Neural-network predictions for possibly hypothetical materials (not first-principles results).

Calculations on Pt(001) on NiGe(111) (MnP structure) with ML-r2SCAN+rVV10 yield an interfacial distance of 1.61 angstrom. Calculations on scheelite-structured CaWO4(112) covered by Sb(0001) with ML-r2SCAN+rVV10 yield an interfacial distance of 2.00 angstrom. Calculations on bismite-structured Bi2O3(−101) covered by Sr(111) with ML-r2SCAN+rVV10 yield an interfacial distance of 1.66 angstrom. With ML-r2SCAN+rVV10, we obtain for Ti-terminated 211 MAX-structured Ti2AlC(0001) covered by Ti(0001) an interfacial distance of 2.53 angstrom. With ML-r2SCAN+rVV10, we obtain for molybdenum disilicide-structured WSi2(001) covered by Ni(001) an interfacial distance of 1.64 angstrom. Calculations on rock salt-structured ScN(001) covered by Pd(111) with ML-r2SCAN+rVV10 yield an interfacial distance of 2.29 angstrom. Calculations on orthorhombic perovskite-structured LaInO3(001) covered by Ba(110) with ML-r2SCAN+rVV10 yield an interfacial distance of 1.70 angstrom. With ML-r2SCAN+rVV10, we obtain for V-terminated cubic perovskite-structured SrVO3(001) covered by In(101) an interfacial distance of 2.45 angstrom. Calculations on Mo-terminated rhombohedral MoB2-structured MoB2(0001) covered by Al(001) with ML-r2SCAN+rVV10 yield an interfacial distance of 2.08 angstrom. Calculations on Co(0001) on V2C(111) (ζ-Fe2N structure) with ML-r2SCAN+rVV10 yield an interfacial distance of 1.40 angstrom. With ML-r2SCAN+rVV10, we obtain for orthorhombic perovskite-structured YAlO3(100) covered by Os(0001) an interfacial distance of 2.06 angstrom. Calculations on C-terminated ζ-Fe2N-structured W2C(110) covered by Ta(110) with ML-r2SCAN+rVV10 yield an interfacial distance of 1.53 angstrom. Calculations on Au(001) on Sc-ended ScB2(0001) (aluminium diboride structure) with ML-r2SCAN+rVV10 yield an interfacial distance of 2.19 angstrom. With ML-r2SCAN+rVV10, we obtain for ilmenite-structured ZnTiO3(0001) covered by Zn(0001) an interfacial distance of 2.12 angstrom. With ML-r2SCAN+rVV10, we obtain for rock salt-structured NbN(001) covered by Re(0001) an interfacial distance of 2.17 angstrom. With ML-r2SCAN+rVV10, we obtain for TiN(001) on SrMoO4(112) (scheelite structure) an interfacial distance of 1.77 angstrom. Calculations on rhombohedral trifluoride-structured AlF3(01−12) covered by TiN(001) with ML-r2SCAN+rVV10 yield an interfacial distance of 2.03 angstrom. With ML-r2SCAN+rVV10, we obtain for Ni(001) on LiCl(001) (rock salt structure) an interfacial distance of 2.43 angstrom. With ML-r2SCAN+rVV10, we obtain for ZrO2(001) (tetragonal zirconia type) covered by Li(110) an interfacial distance of 1.24 angstrom. With ML-r2SCAN+rVV10, we obtain for α-MoB-structured WB(110) covered by La(001) an interfacial distance of 2.14 angstrom. With ML-r2SCAN+rVV10, we obtain for CrB-structured YSi(111) covered by Cu(001) an interfacial distance of 1.77 angstrom. With ML-r2SCAN+rVV10, we obtain for zircon-structured YVO4(110) covered by TiAl(101) an interfacial distance of 1.22 angstrom. With ML-r2SCAN+rVV10, we obtain for rutile-structured MgF2(101) covered by Rh(111) an interfacial distance of 2.29 angstrom. Calculations on B-terminated aluminium diboride-structured ZrB2(0001) covered by Rh(111) with ML-r2SCAN+rVV10 yield an interfacial distance of 1.87 angstrom. With ML-r2SCAN+rVV10, we obtain for rock salt-structured CaO(001) covered by Cu(111) an interfacial distance of 2.58 angstrom. With ML-r2SCAN+rVV10, we obtain for lithium niobate-structured LiTaO3(11−20) covered by Zn(0001) an interfacial distance of 2.34 angstrom. Calculations on Co(0001) on BaWO4(001) (scheelite structure) with ML-r2SCAN+rVV10 yield an interfacial distance of 1.76 angstrom. With ML-r2SCAN+rVV10, we obtain for MoN-terminated δ-MoN-structured MoN(11−20) covered by Bi(0001) an interfacial distance of 2.42 angstrom. Calculations on Zn(0001) on Pd2Si(11−21) (Fe2P structure) with ML-r2SCAN+rVV10 yield an interfacial distance of 1.92 angstrom. Calculations on tugarinovite-structured MoO2(010) covered by Zn(0001) with ML-r2SCAN+rVV10 yield an interfacial distance of 2.33 angstrom. With ML-r2SCAN+rVV10, we obtain for N-terminated ε-Fe2N-structured Ta2N(11−21) covered by RuAl(110) an interfacial distance of 1.42 angstrom. With ML-r2SCAN+rVV10, we obtain for orthorhombic perovskite-structured NaTaO3(120) covered by Fe(110) an interfacial distance of 1.29 angstrom.